Crystal & Symmetry & Case & Theory & Remark & Result \\
\hline
YSc2AuN & P4/mmm & - & ML-r2SCAN & - & predicted band-gap energy 0.0 eV \\
orthorhombic barium yttrium oxide & Pnma & (101) surface plane, from the bulk band edges & ML-HSE06 & - & ionization potential (IP) 5.6 eV \\
interface between Sc$_3$Al and a-ZrO$_2$ & - & - & ML-r2SCAN & a learned potential made the glass; this method failed a lab check & EWF 3.6 eV \\
tetragonal Na-Ag-Zn compound NaAg$_5$Zn$_7$ & P4mm & - & ML-r2SCAN & - & formation energy per atom 0.0 eV per atom \\
orthorhombic Cs$_2$O$_9$P$_2$U & Pmmn & barium-on-cesium substitution & ML-r²SCAN with HSE06 band edges & further charges may be stable & (0/1+) defect level above the top of the valence band 3.1 eV \\
orthorhombic AsCl$_4$Cs$_{10}$S$_8$Ta & Imm2 & (100) surface plane & ML-r2SCAN & - & surface energy per unit area 0.2 J m-2 \\
C2/c Y2SiO5(20-1) on P63/mmc MoSe2(0001) & - & - & ML-r²SCAN+rVV10 with HSE06 band edges & - & valence band discontinuity ΔE$_v$ (positive if higher in Y$_2$SiO$_5$) -2.0 eV \\
tetragonal silver indium zirconium sulfide AgInZrS$_4$ & P4$_1$22 & (112) surface plane & ML-r2SCAN & - & ionization potential (IP) 5.9 eV \\
β-AlGaO$_3$–β-Al$_{1.5}$In$_{0.25}$Ga$_{0.25}$O$_3$ heterointerface on a (010) β-Al$_{0.75}$Ga$_{1.25}$O$_3$ substrate & - & - & an ML model of a dielectric-dependent hybrid + spin-orbit coupling & this method failed a lab check & valence band discontinuity ΔE$_v$ (positive if higher in β-AlGaO$_3$) 0.2 eV \\
rhombohedral Ba-Pt-Zn compound Ba$_2$Pt$_6$Zn & R$\bar{3}$m & - & ML-r2SCAN & - & shear modulus 43 GPa \\
a-Ga$_{0.03}$Ge$_{0.11}$Sb$_{0.24}$Te$_{0.62}$ & - & - & ML-r²SCAN with HSE06's shift & a learned potential made the glass; this method failed a lab check & predicted Tauc gap energy E$_T$ 0.6 eV \\
trigonal Pd-Pt-Cu compound Pd$_4$Pt$_7$Cu & P$\bar{3}$m1 & - & ML-r2SCAN & - & shear modulus 70 GPa \\
defect chalcopyrite Al$_2$HgS$_4$ & - & - & ML-HSE06 with spin-orbit coupling where it matters, averaged at 300 K, over all directions & - & direction-averaged hole mass from HSE06 2.1 m_e \\
orthorhombic strontium silver gallium selenide SrAg$_3$GaSe$_4$ & I222 & - & ML-r2SCAN & - & predicted band-gap energy 0.3 eV \\
tetragonal Ti-W-Ni compound Ti$_3$WNi$_2$ & P4/mmm & - & ML-r2SCAN & - & ω$_p$ 4.1 eV \\
amorphous La43Ta34Ti23 oxide & - & - & ML-r²SCAN+rVV10 & a learned potential made the glass & material density 6.5 g/cm3 \\